Properties predicted by machine learning for materials that may not exist (not simulated directly).

Zr2SiAl5 (Pbam) / ML-DFT (r2SCAN) / plasma energy 5.62 eV
amorphous zirconium calcium oxide (Ca/(Zr+Ca) = 0.22) / ML-r2SCAN+rVV10 (remark: a learned potential made the glass) / density 4.96 g/cc
monoclinic GaSr$_3$RbSb$_2$Se$_2$ (P2/m, no. 10) / ML-DFT (r2SCAN) / r2SCAN high-frequency relative permittivity 6.74
NbPd$_3$ (001) (I4/mmm) on a manganese selenide (100) (Fm$\bar{3}$m) substrate / ML-r2SCAN+rVV10 (remark: this method failed a lab check) / interfacial work of separation 2.30 J/m2
(1 1 0) monoclinic La$_3$N$_2$ surface (C2/m, no. 12) / ML-DFT (r2SCAN) / vacuum work function 2.55 eV
Rh$_2$Ge on AlGaAs$_2$ (001) / ML-r2SCAN with HSE06 band edges (remark: this method failed a lab check) / n-type barrier height 0.96 eV
YGe on 4H-SiC (0001) / ML-DFT (r2SCAN) / interfacial energy γ 1.86 J/m2
Cu–Nb amorphous alloy (67 at.% Cu and 33 at.% Nb) / ML-DFT (r2SCAN) (remark: a learned potential made the glass) / density 8.69 g/cc